Compound & Space group & System & Theory & Remark & Result \\
\hline
Pd$_5$In$_3$/CdSe(0001) Schottky contact & - & - & ML-DFT-r2SCAN & - & interface energy per unit area 0.71 J/m2 \\
TaReTe & F-43m & - & ML-DFT-r2SCAN & - & G 72 GPa \\
junction between ZnO and In$_{0.0625}$Al$_{0.75}$Ga$_{0.1875}$N, strained to AlN (10$\bar{1}$0) & - & - & ML-HSE06+SOC & this method failed a lab check & valence band step from the second layer to the first layer 0.62 eV \\
non-crystalline Se-Ag-Nb (25 at.% Ag and 22 at.% Nb, balance Se) & - & - & ML-DFT-r2SCAN & a learned potential made the glass & static relative permittivity 20.7 \\
monolayer GaSe on AuAl2(111) & - & - & ML-r2SCAN+rVV10 with HSE06 band edges & this method failed a lab check & electron barrier height 0.74 eV \\
Al$_7$Be$_4$BO$_{16}$ & P1 & - & ML-r2SCANh & without LO-TO splitting & highest-frequency Γ mode without LO–TO splitting 1028 1/cm \\
Sn$_9$NiNb$_{10}$Sr & I4/mcm & - & ML-DFT-r2SCAN & - & mean linear CTE at 300 K 9.2 ppm/°C \\
V(110)/1L-arsenene junction & - & - & ML-r2SCAN+rVV10 & - & work of separation without relaxation 2.90 J/m2 \\
Ta$_4$Zr$_3$Ba$_8$S$_{24}$ & Cmmm & - & ML-DFT-HSE06 & - & predicted electronic band gap 1.06 eV \\
CuRh2La & P63/mmc & (11-20) surface & ML-DFT-r2SCAN & - & surface energy σ 1.48 J/m2 \\
Ru$_2$GaSc & Fm$\bar{3}$m & (210) facet & ML-DFT-r2SCAN & - & WF 3.86 eV \\
junction between Cd$_{0.8125}$Mg$_{0.1875}$S$_{0.8125}$Te$_{0.1875}$ and In$_{0.5625}$Al$_{0.125}$Ga$_{0.3125}$As, strained to GaAs (001) & - & - & ML-HSE06+SOC & this method failed a lab check & conduction band step from the first layer to the second layer 0.04 eV \\
Ba$_3$SbBO$_3$ & P6$_3$/mmc & (10$\bar{1}$0) facet & ML-r2SCAN+rVV10 & - & surface energy σ 0.79 J/m2 \\
CoFe$_{10}$Al$_2$B$_{19}$ & P6/mmm & - & ML-r2SCAN, quasi-harmonic to first order & - & average linear CTE at 300 K (r2SCAN) 7.6 ppm/°C \\
BiLa$_3$AsO & P2$_1$/m & (001) facet & ML-r2SCAN+rVV10 & - & surface energy σ 0.78 J/m2 \\
TaMoN on AlN(10-10) & - & - & ML-r2SCAN with HSE06 band edges & this method failed a lab check & electron barrier height 2.66 eV \\